A fitted model's guesses for known or invented materials (not first-principles results)

- Pd<sub>8</sub>Te<sub>15</sub>Ti (#1): ML-r2SCAN+rVV10 formation energy -0.36 eV per atom
- Ga<sub>3</sub>SiTi<sub>2</sub> (131) surface (#65): ML-r2SCAN meta-GGA r²SCAN ΔE<sub>ads</sub>(F) -1.74 eV
- BCo<sub>2</sub>Ga<sub>2</sub>Sr (#123): ML-r2SCAN meta-GGA estimated E<sub>g</sub> 0.00 eV
- film of LaS (100) on MgSb<sub>2</sub>O<sub>6</sub> (100): ML-r2SCAN+rVV10 (remark: this method failed a lab check) W<sub>sep</sub> 2.96 J m⁻²
- AlCdCuTe<sub>4</sub>Zn (#82): ML-HSE06 hybrid DFT estimated E<sub>g</sub> 1.98 eV
- Nd₃CuSnS₇ (Cmcm), N-on-S substitution (N(S)): ML-r2SCAN with HSE06 band edges (remark: further charges may be stable; 4f levels left out) acceptor ionization energy (0/1-) 0.75 eV
- interface of In<sub>0.9375</sub>Ga<sub>0.0625</sub>As<sub>0.5</sub>P<sub>0.5</sub> with Ga<sub>0.9375</sub>Al<sub>0.0625</sub>As, strained to InP (001): ML-HSE06 + SOC (remark: this method failed a lab check) valence band offset (In<sub>0.9375</sub>Ga<sub>0.0625</sub>As<sub>0.5</sub>P<sub>0.5</sub> relative to Al<sub>0.0625</sub>Ga<sub>0.9375</sub>As) -0.27 eV
- ML PdSe<sub>2</sub> contacted by IrO<sub>2</sub> (110): ML-r2SCAN+rVV10 with HSE06 band edges (remark: this method failed a lab check) Schottky barrier height for electrons 1.27 eV
- Mg3Ba on amorphous ZrO2: ML-r2SCAN meta-GGA (remark: a learned potential made the glass) rigid work of separation 2.13 J m⁻²
- Ge<sub>2</sub>Se<sub>3</sub> (#129): ML-r2SCAN+rVV10 estimated E<sub>g</sub> 0.00 eV
- ordered Ba<sub>2</sub>Mg<sub>0.5</sub>Zn<sub>0.5</sub> (#123): ML-r2SCAN meta-GGA room-temperature resistivity 67 μΩ·cm
- InGaAs<sub>2</sub> (001) covered by LaPd<sub>3</sub>: ML-r2SCAN with HSE06 band edges (remark: this method failed a lab check) Schottky barrier height for electrons -0.20 eV
- ScTm<sub>3</sub> (#63): ML-r2SCAN meta-GGA (remark: 4f levels left out) estimated E<sub>g</sub> 0.00 eV
- Cu (001) deposited on Zr-terminated ZrB<sub>2</sub> (0001): ML-r2SCAN+rVV10 (remark: this method failed a lab check) W<sub>sep</sub> 4.11 J m⁻²
- AuInTe<sub>2</sub> (104) surface (#115): ML-r2SCAN meta-GGA workfunction 4.78 eV
- CrAsO3 (Pnma): ML-r2SCAN meta-GGA electronic dielectric permittivity ε<sub>el</sub> (r2SCAN meta-GGA) 6.36
- YSc3Ag3PdO8 (I4mm): ML-r2SCAN meta-GGA room-temperature resistivity 28.0 μΩ·cm
- amorphous Mg41As26Se33: ML-r2SCAN with HSE06's shift (remark: a learned potential made the glass; this method failed a lab check) estimated Tauc gap 2.23 eV
- AgAu<sub>2</sub>CuSe<sub>6</sub>Si<sub>2</sub> (#12): ML-r2SCAN+rVV10 estimated E<sub>g</sub> 1.16 eV
- Ba<sub>4</sub>MoO<sub>12</sub>OsScZn (#59): ML-r2SCAN+U+rVV10 compression modulus 157 GPa
- ML MoSSe (Se side down) contacted by IrTe<sub>2</sub>: ML-r2SCAN+rVV10 unrelaxed W<sub>sep</sub> 0.32 J m⁻²
- InAlP<sub>2</sub> (110) covered by VRh: ML-r2SCAN meta-GGA specific interfacial energy 0.14 J m⁻²
- Ru (0001) deposited on corundum-type Ga<sub>2</sub>O<sub>3</sub> (01−12): ML-r2SCAN+rVV10 with HSE06 band edges Schottky barrier height for electrons 1.50 eV
- MgBeTe2 (Pmn21): ML-r2SCAN and r2SCAN+rVV10 static dielectric constant κ 8.1
- crystalline MoW/amorphous ZrO<sub>2</sub>, with 4.5 interfacial O atoms per nm²: ML-r2SCAN meta-GGA (remark: a learned potential made the glass; this method failed a lab check) effective work function (EWF) 4.17 eV
- Ir<sub>2</sub>Ti (#12): ML-r2SCAN meta-GGA compression modulus 288 GPa
- AuInZr (#216), Ge<sub>In</sub> defect: ML-r2SCAN with HSE06 band edges (remark: further charges may be stable) (1+/0) donor level above the valence band 0.61 eV
- PH4KF2 (Pnma), interstitial K: ML-HSE06 hybrid DFT (remark: further charges may be stable) (1+/0) donor level above the valence band 7.03 eV
- Dy3In3SeS8 (P31m): ML-r2SCAN meta-GGA static dielectric constant κ 13.0
- crystalline W<sub>3</sub>AlC<sub>4</sub>/amorphous HfO<sub>2</sub>, with 2 interfacial O atoms per nm²: ML-r2SCAN meta-GGA (remark: a learned potential made the glass) rigid work of separation 3.10 J m⁻²
- AgFe<sub>4</sub>Pd<sub>5</sub> (211) surface (#212): ML-BEEF-vdW, on RPBE's structures H adsorption energy (BEEF-vdW) -0.31 eV
- BiCeK<sub>2</sub>S<sub>4</sub> (#10): ML-HSE06 hybrid DFT (remark: without LO-TO splitting) highest optical phonon frequency at Γ 265 cm^-1